Estimates, from a fitted model

Each compound, then its ML-estimated atomic volume [Å³]
CaTi2Ga10: 17.33
GaRb3As2: 35.9
Ag4RbTe6: 29.6
CoRu2O6: 10.33
KZn2O2: 14.44
CoGa3GdGe: 17.35
Ta4Ni7Ge6: 13.53
NbMgNdCdO6: 12.35